Estimated by a model fitted to DFT

Within estimated r²SCAN+rVV10, a film of Ru₂Si(010) on PdCu₃(110) is found to have a W_sep of 3.53 J m⁻².